ML-r2SCAN+rVV10 with HSE06 band edges gives monolayer BiOCl on 1T-TaS2 (remark: this method failed a lab check) a ΦBn of 0.62 eV.
ML-r2SCAN+rVV10 with HSE06 band edges predicts that 1L-PtTe2 on a HfN (100) electrode (remark: this method failed a lab check) has a ΦBn of 0.69 eV.
ML-r2SCAN+rVV10 with HSE06 band edges gives monolayer MoSi2N4 on Os(10-10) (remark: this method failed a lab check) a ΦBn of 0.49 eV.
ML-r2SCAN+rVV10 with HSE06 band edges gives monolayer MoTe2 on Fe(110) (remark: this method failed a lab check) a ΦBn of 0.67 eV.
ML-r2SCAN+rVV10 with HSE06 band edges gives monolayer MoSi2N4 on Sb(01-12) (remark: this method failed a lab check) a ΦBn of 0.47 eV.
ML-r2SCAN+rVV10 with HSE06 band edges predicts that 1L-PtTe2 on a CuZn (110) electrode (remark: this method failed a lab check) has a ΦBn of 0.75 eV.
ML-r2SCAN+rVV10 with HSE06 band edges gives 1L-ZrS3 on an As (01-12) electrode (remark: this method failed a lab check) a ΦBn of 0.16 eV.
ML-r2SCAN+rVV10 with HSE06 band edges predicts that 1L-SnO on a MoSi2 (110) electrode (remark: this method failed a lab check) has a ΦBn of 1.62 eV.
ML-r2SCAN+rVV10 with HSE06 band edges gives monolayer GaSe on TiN(110) (remark: this method failed a lab check) a ΦBn of 0.90 eV.
ML-r2SCAN+rVV10 with HSE06 band edges gives monolayer SnSe2 on Os(0001) (remark: this method failed a lab check) a ΦBn of 0.32 eV.
ML-r2SCAN+rVV10 with HSE06 band edges gives 1L-BiOBr on a ZrC (100) electrode (remark: this method failed a lab check) a ΦBn of -0.47 eV.
ML-r2SCAN+rVV10 with HSE06 band edges gives 1L-WSSe (Se side down) on an IrTe2 electrode (remark: this method failed a lab check) a ΦBn of 1.45 eV.
ML-r2SCAN+rVV10 with HSE06 band edges predicts that 1L-PtS2 on a NbSe2 electrode (remark: this method failed a lab check) has a ΦBn of 1.40 eV.
ML-r2SCAN+rVV10 with HSE06 band edges gives 1L-GeS on an Au (110) electrode (remark: this method failed a lab check) a ΦBn of 1.02 eV.
ML-r2SCAN+rVV10 with HSE06 band edges predicts that 1L-WSi2N4 on a Fe (110) electrode (remark: this method failed a lab check) has a ΦBn of 0.93 eV.
ML-r2SCAN+rVV10 with HSE06 band edges gives 1L-MoSSe (S side down) on an Al (100) electrode (remark: this method failed a lab check) a ΦBn of 0.39 eV.
ML-r2SCAN+rVV10 with HSE06 band edges predicts that 1L-MoS2 on a TaN (100) electrode (remark: this method failed a lab check) has a ΦBn of 0.38 eV.
ML-r2SCAN+rVV10 with HSE06 band edges gives 1L-WSSe (S side down) on an Al (110) electrode (remark: this method failed a lab check) a ΦBn of 0.31 eV.
ML-r2SCAN+rVV10 with HSE06 band edges gives monolayer Sb2Te3 on Pd(110) (remark: this method failed a lab check) a ΦBn of 0.07 eV.
ML-r2SCAN+rVV10 with HSE06 band edges gives 1L-MoTe2 on a Pb (100) electrode (remark: this method failed a lab check) a ΦBn of 0.47 eV.
ML-r2SCAN+rVV10 with HSE06 band edges gives 1L-Bi2Se3 on a VS2 electrode (remark: this method failed a lab check) a ΦBn of 0.09 eV.
ML-r2SCAN+rVV10 with HSE06 band edges predicts that 1L-InSe on a NbN (100) electrode (remark: this method failed a lab check) has a ΦBn of 0.27 eV.
ML-r2SCAN+rVV10 with HSE06 band edges gives monolayer PtSe2 on Cd(10-10) (remark: this method failed a lab check) a ΦBn of 0.68 eV.
ML-r2SCAN+rVV10 with HSE06 band edges predicts that 1L-GaSe on a Sb (01-12) electrode (remark: this method failed a lab check) has a ΦBn of 0.86 eV.